Estimates for ideal, clean interfaces

With surrogate r²SCAN+rVV10, we obtain for YSi2 (001) (I41/amd)/LaOCl (001) (P4/nmm) (remark: this method failed a lab check: work of separation) a work of separation W_sep of 0.65 J/m2.
With surrogate r²SCAN+rVV10, we obtain for Nb (110) (Im-3m)/Nb3Al2C (100) (P4132) a work of separation W_sep of 4.18 J/m2.
With surrogate r²SCAN+rVV10, we obtain for TmIn3 (100) (Pm-3m)/YNi2 (100) (Fd-3m) a work of separation W_sep of 2.81 J/m2.
Calculations on MoSi2 (001) (I4/mmm)/Al (111) (Fm-3m) with surrogate r²SCAN+rVV10 yield a work of separation W_sep of 2.28 J/m2.
Calculations on LaPb3 (111) (Pm-3m)/Pb (111) (Fm-3m) with surrogate r²SCAN+rVV10 yield a work of separation W_sep of 1.15 J/m2.
With surrogate r²SCAN+rVV10, we obtain for Pm-3m HoRh(111) on P63/mmc Lu(10-11) a work of separation W_sep of 3.43 J/m2.
Calculations on AlP (110) (F-43m)/BiOI (001) (P4/nmm) with surrogate r²SCAN+rVV10 yield a work of separation W_sep of 0.18 J/m2.
With surrogate r²SCAN+rVV10, we obtain for Pt2Ge (10-10) (P-62m)/Ir (100) (Fm-3m) a work of separation W_sep of 4.31 J/m2.
With surrogate r²SCAN+rVV10, we obtain for CrB (021) (Cmcm)/Sb (01-15) (R-3m) a work of separation W_sep of 2.69 J/m2.
Calculations on Hf5Ge3 (10-10) (P63/mcm)/BeSiN2 (010) (Pna21) with surrogate r²SCAN+rVV10 (remark: this method failed a lab check: work of separation) yield a work of separation W_sep of 2.84 J/m2.
With surrogate r²SCAN+rVV10, we obtain for P63/mmc AuSn(0001) on I4/m Hf5Te4(100) a work of separation W_sep of 1.61 J/m2.
With surrogate r²SCAN+rVV10, we obtain for P63/mmc Mg(0001) on Fd-3m LaPt2(110) a work of separation W_sep of 2.43 J/m2.
With surrogate r²SCAN+rVV10, we obtain for SrMg2As2 (10-11) (P-3m1)/Ag4SiO4 (111) (P42/n) a work of separation W_sep of 1.52 J/m2.
With surrogate r²SCAN+rVV10, we obtain for Ta (110) bonded to CaWO4 (001) (remark: this method failed a lab check: a work of adhesion's change between two substrates) a work of separation W_sep of 1.68 J/m2.
With surrogate r²SCAN+rVV10, we obtain for P63/mcm Hf5Ge3(10-10) on P63/mmc Ru(10-11) a work of separation W_sep of 5.22 J/m2.
Calculations on Al (110) (Fm-3m)/BAs (110) (F-43m) with surrogate r²SCAN+rVV10 (remark: this method failed a lab check: work of separation) yield a work of separation W_sep of 1.69 J/m2.
Calculations on Fm-3m Cu(111) on P21/c Bi2O3(010) with surrogate r²SCAN+rVV10 (remark: this method failed a lab check: work of separation) yield a work of separation W_sep of 0.69 J/m2.
Calculations on SmSF (001) (P4/nmm)/PrScO3 (100) (Pnma) with surrogate r²SCAN+rVV10 yield a work of separation W_sep of 1.25 J/m2.
Calculations on AgAlO2 (10-10) (P63/mmc)/AlSb (110) (F-43m) with surrogate r²SCAN+rVV10 yield a work of separation W_sep of 1.33 J/m2.
With surrogate r²SCAN+rVV10, we obtain for P63mc InN(0001)B on P42/nmc ZrO2(101) a work of separation W_sep of 2.62 J/m2.
Calculations on IrGe (001) (Pnma)/AgLaOS (001) (P4/nmm) with surrogate r²SCAN+rVV10 (remark: this method failed a lab check: work of separation) yield a work of separation W_sep of 1.76 J/m2.
With surrogate r²SCAN+rVV10, we obtain for Hf3Si2 (110) (P4/mbm)/NdPt2 (111) (Fd-3m) a work of separation W_sep of 4.08 J/m2.
With surrogate r²SCAN+rVV10, we obtain for Ti5Si3 (10-10) (P63/mcm)/HfO2 (210) (Pca21) (remark: this method failed a lab check: work of separation) a work of separation W_sep of 2.32 J/m2.
Calculations on P63/mmc MnSb(10-10) on Cmcm Zr3AlN(021) with surrogate r²SCAN+rVV10 yield a work of separation W_sep of 2.33 J/m2.
With surrogate r²SCAN+rVV10, we obtain for Pm-3m NbO(100) on F-43m ZrCoBi(110) (remark: this method failed a lab check: work of separation) a work of separation W_sep of 2.8 J/m2.
Calculations on P63/mmc Zr(10-11) on Pmn21 TaIrTe4(001) with surrogate r²SCAN+rVV10 yield a work of separation W_sep of 1.91 J/m2.
With surrogate r²SCAN+rVV10, we obtain for Nb (100) (Im-3m)/Sn (110) (I41/amd) a work of separation W_sep of 3.02 J/m2.
Calculations on Ag3Sn (001) (Pmmn)/Ti5Te4 (110) (I4/m) with surrogate r²SCAN+rVV10 yield a work of separation W_sep of 0.8 J/m2.
Calculations on BiTaO4 (110) (Pnna)/MgSiN2 (100) (Pna21) with surrogate r²SCAN+rVV10 yield a work of separation W_sep of 1.6 J/m2.
With surrogate r²SCAN+rVV10, we obtain for Ta4AlC3 (0001) (P63/mmc)/YbHg (100) (Pm-3m) a work of separation W_sep of 2.9 J/m2.
Calculations on Pm-3m ScPt3(111) on P6/mmm ThNi2(0001) with surrogate r²SCAN+rVV10 yield a work of separation W_sep of 3.85 J/m2.
With surrogate r²SCAN+rVV10, we obtain for FeCo (110) (Pm-3m)/Ca2SnO4 (010) (Pbam) (remark: this method failed a lab check: work of separation) a work of separation W_sep of 2.66 J/m2.